a-Si0.34Pb0.26Te0.21La0.19O1.645
functional: ML-r2SCAN with HSE06's shift
remark: a learned potential made the glass; this method failed a lab check
estimated Tauc gap energy E_T: 3.93 eV

a-P0.15Te0.22O0.63
functional: ML-r2SCAN with HSE06's shift
remark: a learned potential made the glass; this method failed a lab check
estimated Tauc gap energy E_T: 3.24 eV

a-Zr0.58Sr0.26Pb0.16O1.58
functional: ML-r2SCAN with HSE06's shift
remark: a learned potential made the glass; this method failed a lab check
estimated Tauc gap energy E_T: 3.99 eV

amorphous Li73Lu27 oxide
functional: ML-r2SCAN with HSE06's shift
remark: a learned potential made the glass; this method failed a lab check
estimated Tauc gap energy E_T: 4.90 eV

a-Ge0.18Te0.28Se0.22S0.32
functional: ML-r2SCAN with HSE06's shift
remark: a learned potential made the glass; this method failed a lab check
estimated Tauc gap energy E_T: 1.18 eV

a-Si0.53Y0.39Mg0.08O1.725
functional: ML-r2SCAN with HSE06's shift
remark: a learned potential made the glass; this method failed a lab check
estimated Tauc gap energy E_T: 6.36 eV

amorphous Zr46Ta35Si19 oxide
functional: ML-r2SCAN with HSE06's shift
remark: a learned potential made the glass; this method failed a lab check
estimated Tauc gap energy E_T: 4.96 eV

amorphous Ge79Ta8Zr7Si6 oxide
functional: ML-r2SCAN with HSE06's shift
remark: a learned potential made the glass; this method failed a lab check
estimated Tauc gap energy E_T: 5.13 eV

amorphous Si51Y49 oxide
functional: ML-r2SCAN with HSE06's shift
remark: a learned potential made the glass; this method failed a lab check
estimated Tauc gap energy E_T: 6.30 eV

a-Si0.69Zr0.31O2
functional: ML-r2SCAN with HSE06's shift
remark: a learned potential made the glass; this method failed a lab check
estimated Tauc gap energy E_T: 5.86 eV

a-Al0.37B0.36Si0.27O1.635
functional: ML-r2SCAN with HSE06's shift
remark: a learned potential made the glass; this method failed a lab check
estimated Tauc gap energy E_T: 6.88 eV

a-Y0.43Si0.3Mg0.27O1.515
functional: ML-r2SCAN with HSE06's shift
remark: a learned potential made the glass; this method failed a lab check
estimated Tauc gap energy E_T: 5.86 eV

amorphous Y50Zr44Co6 oxide
functional: ML-r2SCAN with HSE06's shift
remark: a learned potential made the glass; this method failed a lab check
estimated Tauc gap energy E_T: 4.72 eV

amorphous Al61Y20Zr19 oxide
functional: ML-r2SCAN with HSE06's shift
remark: a learned potential made the glass; this method failed a lab check
estimated Tauc gap energy E_T: 5.60 eV

amorphous Al58Si42 oxynitride with 44% N
functional: ML-r2SCAN with HSE06's shift
remark: a learned potential made the glass; this method failed a lab check
estimated Tauc gap energy E_T: 4.98 eV

amorphous Sb7Ga80Te13
functional: ML-r2SCAN with HSE06's shift
remark: a learned potential made the glass; this method failed a lab check
estimated Tauc gap energy E_T: 0.65 eV